| Compound | Space group | System | Functional | Electron affinity [eV] |
|---|---|---|---|---|
| SbGaTe | Pnma | (101) surface, from the bulk band edges | ML-r2SCAN+rVV10 | 4.09 |
| Ag2Rh2GeS6 | C2/m | (010) surface, from the bulk band edges | ML-hybrid DFT (HSE06) | 4.55 |
| AgBO2 | Pna21 | (110) surface, from the bulk band edges | ML-hybrid DFT (HSE06) | 3.62 |
| FeVO4 | Cmcm | (010) surface, from the bulk band edges | ML-r2SCAN+U | 6.24 |
| Gd₂BaS₄ | Fd-3m, No. 227 | (110) facet, from the bulk band edges | ML-DFT (r2SCAN) | 2.63 |
| CrLaO₄F | C2/m, No. 12 | (20-1) facet, from the bulk band edges | ML-hybrid DFT (HSE06) | 5.24 |
| MnPb₂TeO₆ | I4/m, No. 87 | (121) facet, from the bulk band edges | ML-hybrid DFT (HSE06) | 3.16 |
| ZrMn₂O₆ | P2₁/c, No. 14 | (010) facet, from the bulk band edges | ML-hybrid DFT (HSE06) | 5.69 |
| gallium mononitride | F-43m, No. 216 | (110) facet, from the bulk band edges | ML-hybrid DFT (HSE06) | 3.59 |
| RhCu₃O₆ | R3, No. 146 | (01-12) facet, from the bulk band edges | ML-r2SCAN+U | 5.90 |
| CaSi₂O₅ | Cmce, No. 64 | (001) facet, from the bulk band edges | ML-hybrid DFT (HSE06) | -0.11 |
| Sn₇Ca₂O₁₆ | R-3, No. 148 | (11-23) facet, from the bulk band edges | ML-hybrid DFT (HSE06) | 4.23 |